Machine-learning estimates, not calculations

When the Na_Zn-P_Zn complex in wurtzite ZnO is calculated with surrogate HSE06, the E_B (neutral) is 3.34 eV.